Sc2CoAl3 [P63/mmc] | ML-r2SCAN | lowest plasmon energy 16 eV
UCo4Zn2 [Cmmm] | ML-r2SCAN | lowest plasmon energy 14 eV
GdRhMn [P-62m] | ML-r2SCAN | lowest plasmon energy 11 eV
La2NiBi [P4/mmm] | ML-r2SCAN | lowest plasmon energy 12 eV
Zn3Ga11 [Immm] | ML-r2SCAN | lowest plasmon energy 14 eV
Nb9Mn2Ge8 [Pnma] | ML-r2SCAN | lowest plasmon energy 20 eV
Y3OCu2Al3 [R-3m] | ML-r2SCAN | lowest plasmon energy 14 eV
Ta2Fe4CoGe4Ir2 [I-4m2] | ML-r2SCAN | lowest plasmon energy 21 eV
Ca2PtIn6 [P-3m1] | ML-r2SCAN | lowest plasmon energy 12 eV
Cs4PS3 [Pm-3m] | ML-r2SCAN | lowest plasmon energy 1 eV
TiPd2Si2 [I4/mmm] | ML-r2SCAN | lowest plasmon energy 18 eV
LiAu6Zn2 [P42/mnm] | ML-r2SCAN | lowest plasmon energy 11 eV
Sr2LaAu4Al3 [P-4m2] | ML-r2SCAN | lowest plasmon energy 11 eV
AlMo6Ru [P-1] | ML-r2SCAN | lowest plasmon energy 19 eV
Sc5Ni3 [P-62m] | ML-r2SCAN | lowest plasmon energy 13 eV
Ba3Pd2Ti4 [C2/m] | ML-r2SCAN | lowest plasmon energy 9 eV
Ba5Cu3Ni2P5 [Amm2] | ML-r2SCAN | lowest plasmon energy 11 eV
CaNiSn3 [P21/m] | ML-r2SCAN | lowest plasmon energy 13 eV
MnCo3Ni2Sb4 [P2/m] | ML-r2SCAN | lowest plasmon energy 18 eV
Y6Ni2Ir [Immm] | ML-r2SCAN | lowest plasmon energy 13 eV
NbMo11 [Immm] | ML-r2SCAN | lowest plasmon energy 11 eV
Sr2Mn4Cu3In [P-4m2] | ML-r2SCAN | lowest plasmon energy 12 eV
LaPd2PtGa [I4/m] | ML-r2SCAN | lowest plasmon energy 11 eV
UMn2P2 [I4/mmm] | ML-r2SCAN | lowest plasmon energy 18 eV
Ru7Ga3 [Cmmm] | ML-r2SCAN | lowest plasmon energy 21 eV
Hf2Zn6Ag3Rh3 [R3m] | ML-r2SCAN | lowest plasmon energy 13 eV
Nb32CN7O8 [P4/nmm] | ML-r2SCAN | lowest plasmon energy 17 eV
Ca2Ag3GaBi4 [P-4m2] | ML-r2SCAN+rVV10 | lowest plasmon energy 12 eV
Mo3As4 [P63/m] | ML-r2SCAN+rVV10 | lowest plasmon energy 21 eV
Ca2Ga3Si [P-6m2] | ML-r2SCAN | lowest plasmon energy 13 eV
Sc2Pt9Sb [P4/mmm] | ML-r2SCAN | lowest plasmon energy 14 eV
Ta4Mo3O [P4/mmm] | ML-r2SCAN | lowest plasmon energy 17 eV